{"compound": "Li2BaFeV2O8", "space_group": "P-3", "method": "ML-r2SCAN+U", "estimated band gap [eV]": 1.83}
{"compound": "GaAs0.5625Sb0.4375/ZnSe0.5Te0.5 on InP(001)", "method": "ML-HSE06 + SOC", "remark": "this method failed a lab check", "conduction band step from GaAs0.5625Sb0.4375 to ZnSe0.5Te0.5 [eV]": 0.47}
{"compound": "InHf2Al9", "space_group": "I4_1/amd", "method": "ML-r²SCAN", "estimated band gap [eV]": 0.00}
{"compound": "Sr2Cr2O5Br", "space_group": "P4/mmm", "method": "ML-HSE06", "estimated band gap [eV]": 0.00}
{"compound": "Zr4Mn9NbSi3N5", "space_group": "P2_1/c", "system": "V_N^{0}, N-rich conditions", "method": "ML-r²SCAN", "E_f [eV]": 2.74}
{"compound": "FrTl5I6", "space_group": "C2/m", "method": "ML-r2SCAN+rVV10", "effective hole mass [m_0]": 0.73}
{"compound": "In0.8125Al0.1875As0.625P0.375/In0.5Al0.5As on GaSb(001)", "method": "ML-HSE06 + SOC", "remark": "this method failed a lab check", "valence band step from In0.5Al0.5As to In0.8125Al0.1875As0.625P0.375 [eV]": -0.01}
{"compound": "amorphous SiO2/HfO2 with an oxide layer of 75% Na and 25% C", "method": "ML-r²SCAN", "remark": "a learned potential made the glass; this method failed a lab check; the HfO2 is largely crystalline", "ΔVT [V]": -1.441}
{"compound": "Hf2GeIr3", "space_group": "Cmmm", "method": "ML-r²SCAN", "E_form [eV/atom]": -0.81}
{"compound": "Ga2O3", "space_group": "Pnma", "system": "Ga on O's site", "method": "ML-r2SCAN with HSE06 band edges", "remark": "further charges may be stable", "E(-/0) - E_VBM [eV]": 3.55}
{"compound": "Sc3CoGe2Sb3", "space_group": "P222_1", "method": "ML-r²SCAN", "rigidity modulus [GPa]": 53}
{"compound": "layered perovskite strontium pyroniobate (0 1 1) surface", "space_group": "Cmc2_1", "method": "ML-PBEsol", "ionization potential [eV]": 5.97}
{"compound": "K6CaIn2Pb2Cl14", "space_group": "C2/m", "method": "ML-r2SCAN+rVV10", "effective hole mass [m_0]": 3.24}
{"compound": "V-terminated A15-type V3Si(001)/RuAl(110) interface", "method": "ML-r2SCAN+rVV10", "remark": "this method failed a lab check", "interfacial cleavage energy [J/m2]": 4.46}
{"compound": "junction between BaTi0.5Ge0.5O3 and SrSnO3, pseudomorphic on Ba0.5Sr0.5TiO3(001)", "method": "an ML model of a dielectric-dependent hybrid + SOC", "remark": "this method failed a lab check", "conduction band step from BaTi0.5Ge0.5O3 to SrSnO3 [eV]": -0.54}
{"compound": "LaNaNb2O7", "space_group": "I-4m2", "method": "ML-HSE06", "estimated band gap [eV]": 3.05}